Properties predicted by machine learning for real and hypothetical materials (not simulated directly):

formula & space group & system & theory & E$_f$ [eV] \\
\hline
La$_3$Sb$_2$O & No. 62 & neutral missing O atom, O-rich & ML-DFT (r2SCAN) & 6.31 \\
CuLiSbO$_4$ & No. 91 & neutral missing O atom, O-rich & ML-r2SCAN+U & 3.24 \\
NbIr$_3$ & No. 223 & neutral missing Ir atom, Ir-rich & ML-DFT (r2SCAN) & 2.61 \\
Zn$_3$PdY$_3$ & No. 44 & neutral missing Pd atom, Pd-rich & ML-DFT (r2SCAN) & 2.19 \\
CdSi$_4$Se$_4$S & No. 2 & neutral missing Se atom, Se-rich & ML-r2SCAN+rVV10 & 2.38 \\
GaCo$_5$Fe$_2$ & No. 55 & neutral missing Ga atom, Ga-rich & ML-DFT (r2SCAN) & 2.26 \\
Ba$_{31}$AgO$_{48}$ & No. 146 & neutral missing O atom, O-rich & ML-DFT (r2SCAN) & -0.22 \\
tau-Ni$_{21}$Zr$_2$B$_6$ & - & neutral missing Ni atom, Ni-rich & ML-DFT (r2SCAN) & 1.20 \\
RuFe$_3$Lu$_2$ & No. 194 & neutral missing Ru atom, Ru-rich & ML-DFT (r2SCAN) & 2.44 \\
AgIn$_5$Pb$_2$B$_8$O$_{24}$ & No. 1 & neutral missing O atom, O-rich & ML-DFT (r2SCAN) & 1.86 \\
CuAuSeS3 & P21/m & neutral S vacancy, S-rich & ML-DFT (r2SCAN) & 1.24 \\
Rb$_2$LiSc$_3$S$_6$ & R3m & neutral missing sulfur atom, S-rich & ML-r2SCAN+rVV10 & 4.54 \\